Crystal  Symmetry  Case  Functional  Surface energy σ [J/m2]
orthorhombic Mn₂Si₄TcGe₈W₃(130) surface  Immm  -  ML-r2SCAN  1.68
orthorhombic manganese indium silicide (Mn₅In₂Si)  Cmcm  (110) surface  ML-r2SCAN  1.15
orthorhombic zirconium tantalum carbide (ZrTa₂C)  Cmmm  (001) surface  ML-r2SCAN  2.65
tetragonal Mn₄Li₂NaN₃S(001) surface  P4mm  -  ML-r2SCAN  0.36